NiCr₂V₅C₃N₅ in No. 63
functional: ML-DFT-PBEsol
estimated band gap: 0.00 eV

amorphous Co64Fe27Hf9
functional: ML-DFT-r2SCAN
remark: a learned potential made the glass
density: 9.45 g/cm³

C₇H₃BrFNO₃ in No. 4
functional: ML-DFT-HSE06
estimated band gap: 3.40 eV

TiRu on InAlAs2(110)
functional: ML-r2SCAN with HSE06 band edges
remark: this method failed a lab check
electron barrier: 0.44 eV

zirconia–crystalline PdNb interface
functional: ML-DFT-r2SCAN
remark: a learned potential made the glass
unrelaxed work of separation: 3.14 J/m²

SmTaO4 in C2/c
functional: ML-r2SCAN, quasi-harmonic to first order
mean linear thermal expansion at 300 K by r2SCAN: 9.4 10⁻⁶/K

amorphous hafnium aluminum zirconium silicon oxynitride (Hf₀.₄₉Al₀.₁₈Zr₀.₁₇Si₀.₁₆O₁.₂₉₆N₀.₄₀₉)
functional: ML-r2SCAN+rVV10
remark: a learned potential made the glass
formation energy: -2.99 eV/atom

Zr solute in Pt at 650 K
functional: ML-DFT-r2SCAN
free energy of segregation to grain boundaries: -0.17 eV